Rough figures, taken from calculations and perturbed at random

We ran approximate HSE06 on O replacing an As atom paired with a Ga vacancy in zinc-blende GaAs (remark: v_Ga can rearrange into a lower defect) and found that its binding energy (positive if they attract) (O_As(+1) + v_Ga(-1) → O_As–v_Ga(0)) is 1.63 eV.
We ran approximate HSE06 on Hf on Al's site next to Y on Al's site in wurtzite AlN and found that its binding energy (positive if they attract) (between neutral defects) is -0.27 eV.
We ran approximate HSE06 on C on the Si sublattice in the first coordination shell of a single C atom replacing Si in 4H-SiC (P63mc) and found that its charge-neutral pair binding energy is -0.21 eV.
We ran approximate HSE06 on the P_Si-Si_Hf pair in HfSiO4 (I41/amd) (remark: P_Si–Si_Hf(-4) may not be converged; the host may rearrange around P_Si–Si_Hf(-4)) and found that its fixed-charge binding energy (q = -4) is 2.01 eV.